Estimates only: a machine-learned model predicted what each named method would give, and no value below is a calculation or measurement. Some random noise has been added.

For Ru(0001) on SrF₂(110) (fluorite structure) with 8.5 atoms/nm² of Si trapped beneath the film (remark: not checked against measurements), the ML-r²SCAN relaxed work of separation (cost per unit area of detaching the film, with the impurity on the more favourable face) is 0.3 J m⁻².
For the Li_i-H_Te associate in zinc-blende cadmium telluride (F-43m), we find the ML-HSE06 binding energy (positive if they attract) (between neutral defects) to be about 0.6 eV.
Property: interface segregation energy; system: a single P atom replacing Si at the boundary between SiGe(001) and a film of Y₂Au (relaxed from COD 2018284) (remark: an idealized interface); ML-r²SCAN value: -2.3 eV.
This section concerns the Sn_Si–Mg_Ge center in zinc-blende Si0.5Ge0.5 (an ordered alloy), whose binding energy of the complex (neutral pair from neutral constituents, energy cost of separating the pair) in ML-HSE06 is 0.12 eV.
